Estimates for ideal, clean interfaces

[ML-predicted r²SCAN+rVV10] hexagonal Co(10-10)/TiSi(210): work of separation W_sep = 3.73 J m-2
[ML-predicted r²SCAN+rVV10] Co2FeAl(111)/Ir(111): work of separation W_sep = 4.94 J m-2
[ML-predicted r²SCAN+rVV10] RuSb2(101)/BaZrO3(100): work of separation W_sep = 1 J m-2
[ML-predicted r²SCAN+rVV10] GdGaO3(001)/SnNb2O6(100): work of separation W_sep = 0.53 J m-2
[ML-predicted r²SCAN+rVV10] TaB(001)/KAuO2(011) (remark: this method failed a lab check: work of separation): work of separation W_sep = 3.59 J m-2
[ML-predicted r²SCAN+rVV10] Pt3Ge2(001)/Cu2GeTe3(101): work of separation W_sep = 1.1 J m-2
[ML-predicted r²SCAN+rVV10] MgCl2(0001)/Y3TaO7(110): work of separation W_sep = 0.46 J m-2
[ML-predicted r²SCAN+rVV10] F-43m AgI(111)B on Fm-3m ZrO2(111): work of separation W_sep = 0.25 J m-2
[ML-predicted r²SCAN+rVV10] Pt2Si(112)/LaCuO3(01-12): work of separation W_sep = 2.74 J m-2
[ML-predicted r²SCAN+rVV10] Pnma NiSi(011) on I41/amd MoB(001): work of separation W_sep = 3.31 J m-2
[ML-predicted r²SCAN+rVV10] ThTe(111)/TiSi2(001) (Fddd): work of separation W_sep = 2.21 J m-2
[ML-predicted r²SCAN+rVV10] hexagonal MoS2(0001)/Cu2CdGeTe4(103): work of separation W_sep = 0.26 J m-2
[ML-predicted r²SCAN+rVV10] Fm-3m Ag(100) on I4mm BaSrTi2O6(110) [perovskite (100)] (remark: this method failed a lab check: work of separation): work of separation W_sep = 1.16 J m-2
[ML-predicted r²SCAN+rVV10] Ca4As2O(001)/ZnAl2S4(100): work of separation W_sep = 0.61 J m-2
[ML-predicted r²SCAN+rVV10] Fm-3m DyH2(111) on P63mc ZnS(0001)A (remark: this method failed a lab check: work of separation): work of separation W_sep = 1.19 J m-2
[ML-predicted r²SCAN+rVV10] P42/mnm CoGa3(100) on P42/mnm MgF2(110) (remark: this method failed a lab check: work of separation): work of separation W_sep = 0.58 J m-2
[ML-predicted r²SCAN+rVV10] Li(110)/CoB(001): work of separation W_sep = 2.64 J m-2
[ML-predicted r²SCAN+rVV10] Ga3PO7(11-20)/BP(100): work of separation W_sep = 3.32 J m-2
[ML-predicted r²SCAN+rVV10] TiIr3(100)/Ba2PdF6(100) (remark: this method failed a lab check: work of separation): work of separation W_sep = 1.65 J m-2
[ML-predicted r²SCAN+rVV10] CoSi(100)/IrGe4(10-11): work of separation W_sep = 2.4 J m-2
[ML-predicted r²SCAN+rVV10] CoSi2(110)/VP(10-10): work of separation W_sep = 2.93 J m-2
[ML-predicted r²SCAN+rVV10] Ti3Se4(10-10)/SmRh(110): work of separation W_sep = 2.01 J m-2
[ML-predicted r²SCAN+rVV10] NbRh3(111)/AlInN2(010) [wurtzite (10-10)] (remark: this method failed a lab check: work of separation): work of separation W_sep = 2.91 J m-2
[ML-predicted r²SCAN+rVV10] Fm-3m YSb(100) on P21/c Pd7Se2(001): work of separation W_sep = 1.9 J m-2